Provenance: each value below was estimated by a machine-learned model emulating the named method, and none was calculated or measured. Some random noise has been added.

Modelling the P2V complex in germanium with C at an interstitial site attached with ML-predicted HSE06, one finds that the trapping energy (energy released when the neutral cluster binds one more neutral interstitial) is 3.1 eV.
The pair binding energy (neutral charge states, negative if unbound) obtained with ML-predicted HSE06 for Au on a host lattice site immediately neighbouring Zr at an interstitial site in silicon is 2.1 eV.
For the interstitial binding energy (relative to the existing neutral cluster and a distant neutral interstitial, positive if bound) for Si (Fd-3m) containing an interstitial Mn atom attached to the Be2V cluster, the ML-predicted HSE06 value is 1.8 eV.
The ML-predicted r2SCAN number for the bulk-to-interface segregation energy of the CuAl/Si(110) interface with an extra O atom between lattice sites (remark: an idealized interface) is -1.1 eV.
Result for Cl at an interstitial site at the Si(001) face beneath a layer of ScNiSi (relaxed from COD 1523283) (remark: an idealized interface), ML-predicted r2SCAN level, segregation energy (minimum dopant energy over interface sites minus its energy within the semiconductor): -4.18 eV.
Property: best-site segregation energy; system: an extra F atom between lattice sites at the Si(110) face beneath a layer of SrSi (remark: an idealized interface); ML-predicted r2SCAN value: -3.0 eV.
With the ML-predicted r2SCAN functional, the best-site segregation energy (interface minus semiconductor interior) for the Ru/Si(110) interface with interstitial Cr (remark: an idealized interface) works out to -2.75 eV.
